# Output of a DFT surrogate

Formula, Space group, System, Functional, Remark, Result
Rb3Ba2PuO6, "C2/m, monoclinic", -, ML-r2SCAN+U+rVV10, -, predicted band gap 1.90 eV
RhPb2/zinc sulfide (001), -, -, ML-r2SCAN with HSE06 band edges, this method failed a lab check, electron barrier 1.65 eV
CdSe0.25Te0.75/Hg0.5Mg0.5Se0.4375Te0.5625 on MgSe0.125Te0.875(110), -, -, ML-HSE06 + SOC, this method failed a lab check, electron barrier from the first layer into the second -0.28 eV
KAgSe, "Pm, monoclinic", at 300 K, ML-r2SCAN+rVV10, -, isotopically pure lattice thermal conductivity 0.73 W/(m K)
monolayer ZrS2 on ZrC(100), -, -, ML-r2SCAN+rVV10 with HSE06 band edges, this method failed a lab check, electron barrier 0.27 eV
monolayer tungsten diselenide/nickel(111) interface, -, -, ML-r2SCAN+rVV10, -, unrelaxed work of separation 1.07 J/m²
"crystalline Ni3Tc deposited on amorphous hafnium oxide, with 2 O/nm² at the interface", -, -, ML-r²SCAN, a learned potential made the glass, unrelaxed work of separation 2.24 J/m²
Al0.52Si0.38Y0.1O1.69 glass, -, -, ML-r²SCAN, a learned potential made the glass, static dielectric constant 7.27